Approximate values from a learned model for possibly hypothetical materials.

Task: estimate the ML-r²SCAN+rVV10 shifted to the HSE06 gap result for InCeI₂Cl₂F₂ (P1̄, triclinic).
Answer: refractive index at 589 nm 1.86

Q: What does ML-r²SCAN+U and HSE06 give for Mo₂MgO₆ (Pmn2₁, orthorhombic)?
A: The largest longitudinal d is 22.1 pC/N.